Machine-learning estimates, not calculations

| formula | case | functional | remark | result |
|---|---|---|---|---|
| monoclinic HfO₂ | Cd incorporated on the Hf sublattice complexed with interstitial C | ML-estimated HSE06 | shallow levels aren't counted | ε(2-/-) − Ev 3.7 eV |
| 4H-SiC | Mg incorporated on the Si sublattice complexed with Mn incorporated on the Si sublattice | estimated HSE06 | shallow levels aren't counted | ε(3-/2-) − Ev 2.67 eV |